Estimates for ideal, clean interfaces

estimated r²SCAN+rVV10 gives orthorhombic Ru$_{2}$Si(001) grown on orthorhombic PtSi(101) a separation work of 3.44 J m-2.
estimated r²SCAN+rVV10 predicts that orthorhombic NiB(010) grown on cubic PbF$_{2}$(111) (remark: this method failed a lab check: work of separation) has a separation work of 0.71 J m-2.